Estimated by a model fitted to DFT

Ga2O3 (space group C2/m), nitrogen diffusing interstitially, β-phase, 1- charge state / estimated DFT-r2SCAN / migration barrier: 1.26 eV
SiC (space group P63mc), titanium diffusing interstitially, 4H, neutral charge state / ML-predicted DFT-r2SCAN / migration barrier: 2.99 eV